A fitted model's guesses for materials that may not exist (not simulated directly).

ML-r2SCAN+rVV10 run on amorphous Zr72La23Nb5 oxide (remark: a learned potential made the glass) finished: mean bond distance = 2.223 Å
ML-r2SCAN+rVV10 run on Ge37Se33Te20As10 glass (remark: a learned potential made the glass) finished: mean bond distance = 2.509 Å